Estimates, from a fitted model

Columns: ML-estimated E_g [eV]; ML-estimated enthalpy of formation [eV/atom]; ML-estimated total thermal conductivity [W/(m K)]; ML-estimated melting point [K]; ML-estimated Debye temperature Θ_D [kelvin]
EuMg0.12Zn1.88As2 1.1 -0.8 2.73 1500 268
silver lithium platinum oxide (Ag$_{0.4}$Li$_{1.6}$PtO$_{3}$) 1.9 -1.2 3.65 1200 325
La2Mn0.06Cd0.94Te4 1.2 -1.4 0.96 1400 169
potassium cobalt ruthenium iodide (K$_{2}$CoRuI$_{8}$) 1.4 -0.70 0.58 640 112
ZrV$_{2}$Bi$_{0.2}$Sb$_{0.8}$O$_{8}$ 1.9 -2.6 2.39 1600 456
barium silver selenide (BaAg$_{2}$Se$_{2}$) 1.6 -1.0 0.64 1400 182